monoclinic HfP₂S₈ (C2/m)
functional: ML-r²SCAN+rVV10
remark: without LO-TO splitting
highest zone-center phonon frequency: 646 cm⁻¹

orthorhombic ScTi₂ (Cmcm), (112) face
functional: ML-RPBE
adsorption energy of O by RPBE: -3.50 eV

Ga6Cu3AgS12 (Pmn21)
functional: ML-DFT-r2SCAN
mean linear thermal expansion at 300 K: 8.9 ppm/K

amorphous Sr62Mn21Si17 oxide
functional: an ML model of a learned potential
density: 4.07 g/cm³

rhombohedral CoMnS₃ (R3̄), (101̄4) face
functional: ML-r²SCAN+rVV10
work function: 5.79 eV

AlAs/In₀.₄₃₇₅Ga₀.₅₆₂₅As₀.₂₅P₀.₇₅ interface on ZnSe(110)
functional: ML-HSE06 with spin–orbit coupling
remark: this method failed a lab check
electron barrier from the first layer into the second: 0.01 eV

monoclinic lithium cobalt phosphate (Cc)
functional: ML-r²SCAN+U
mean electron effective mass: 29 electron masses

1L-GaTe on a Ca₂N electrode
functional: ML-r²SCAN+rVV10 with HSE06 band edges
remark: this method failed a lab check
electron barrier: 0.48 eV

amorphous Ga0.9La0.1S1.09N0.27 on 4H-SiC
functional: ML-r²SCAN with hybrid band edges
remark: a learned potential made the glass; this method failed a lab check
electron barrier: 0.22 eV

monoclinic Rb₂TaW₃S₁₂ (C2)
functional: ML-DFT-HSE06
estimated band gap: 1.55 eV

crystalline TiWC2 on amorphous HfO2 with 4.5 O/nm² between them
functional: ML-DFT-r2SCAN
remark: a learned potential made the glass; this method failed a lab check
effective work function: 4.00 eV

rhombohedral RbReCl₆ (R3̄), (101̄1) face
functional: ML-r²SCAN+rVV10
surface energy: 0.20 J/m²

monoclinic NaHI (C2/m)
functional: ML-r²SCAN+rVV10
formation energy: -0.92 eV per atom

monoclinic Na₂CrReO₆ (P2₁/c)
functional: ML-r²SCAN+U
shear modulus: 101 GPa

AuRu on amorphous Al2O3
functional: ML-DFT-r2SCAN
remark: a learned potential made the glass
unrelaxed work of separation: 0.52 J/m²

orthorhombic CaTi₂Al₃ (Cmcm)
functional: ML-DFT-r2SCAN
formation energy: -0.33 eV per atom